Approximate values: calculated results with some random noise added.

Question: For InAs/InP on InAs0.5625P0.4375(110), what is the Ev(InAs) - Ev(InP) in approximate HSE06 with spin–orbit coupling? Answer: 0.29 eV.
The approximate r²SCAN number for the shift in band alignment of Al0.5Ga0.5As with respect to GaAs of Sc replacing Al or Ga at the interface of Al0.5Ga0.5As grown on GaAs(001) (0.78×10¹⁴ cm⁻²) is about 0.0 eV.
At the approximate r2SCAN+rVV10 level, the interface separation energy for monoclinic GdTaO4 (001)/cubic Si (110) is 0.41 J/m^2.
The value we adopt for the approximate r²SCAN Gibbs energy of GB segregation of Os solute in W at 750 K is about -0.98 eV.
For the titanium-vacancy pair (TiSi–VSi) in 4H-carborundum (remark: Ti_Si–v_Si can rearrange into a lower defect), approximate HSE gives the (-2/-3) charge transition level below the CBM as about 0.3 eV.
Result for a PtSe2/SnS heterobilayer (remark: this method failed a lab check: barrier for holes), approximate r2SCAN+rVV10 with HSE06 band edges level, Ev(SnS) - Ev(PtSe2): about 0.81 eV.
Next is Se solute in Mo at 750 K, where approximate r²SCAN puts the Gibbs energy of GB segregation at -1.3 eV.
